crystal, symmetry, theory, normal-incidence reflectance below the band gap
LaGaGeO5, C2/c, ML-HSE06 hybrid DFT, 0.099
C3Li5NSe2SZn, P212121, ML-r²SCAN and r²SCAN+rVV10, 0.115
Mg2TaN3, C2/c, ML-HSE06 hybrid DFT, 0.158
MgNi4O5, C2/m, ML-HSE06 hybrid DFT, 0.130